Rough figures, taken from calculations and perturbed at random

{"formula": "monoclinic hafnia", "case": "complex of calcium incorporated on the hafnium sublattice and titanium incorporated on the hafnium sublattice (Ca_Hf–Ti_Hf)", "xc": "approximate HSE06", "E_bind for Ca_Hf²⁻ + Ti_Hf⁰ ⇌ (Ca_Hf–Ti_Hf)²⁻ (positive = bound) [eV]": 0.5}
{"formula": "θ-Al2O3", "sg": "C2/m", "case": "Ga on Al's site next to Ga on Al's site", "xc": "approximate HSE06", "E_bind for Ga_Al⁰ + Ga_Al⁰ ⇌ (Ga_Al–Ga_Al)⁰ (positive = bound) [eV]": -0.08}
{"formula": "4H-SiC", "sg": "P63mc", "case": "F on C's site next to interstitial N", "xc": "approximate HSE06", "remark": "F_C–N_i(+2) can rearrange into a lower defect; F_C–N_i can rearrange into a lower defect; N_i can rearrange into a lower defect", "E_bind for F_C²⁺ + Nᵢ⁰ ⇌ (F_C–Nᵢ)²⁺ (positive = bound) [eV]": 3.43}
{"formula": "HfZrO4", "sg": "Pc", "case": "Al on Zr's site next to Si on Hf's site, an ordered alloy", "xc": "approximate HSE06", "remark": "some electrons of Al_Zr–Si_Hf(-3) may be the host's own; some electrons of Si_Hf(-2) may be the host's own", "E_bind for Al_Zr⁻ + Si_Hf²⁻ ⇌ (Al_Zr–Si_Hf)³⁻ (positive = bound) [eV]": -0.17}
{"formula": "diamond cubic Si", "sg": "Fd-3m", "case": "Sn on Si's site next to interstitial Fe", "xc": "approximate HSE06", "E_bind for E_F at the CBM (positive = bound) [eV]": -0.19}